Surrogate-model predictions

{"compound": "baddeleyite-type hafnia", "system": "Nb(Hf)-B(Hf) pair", "method": "ML-estimated DFT-HSE06", "binding energy of the complex for B(Hf)²⁻ + Nb(Hf)⁻ → (B(Hf)–Nb(Hf))³⁻ (positive if bound) [eV]": -0.02}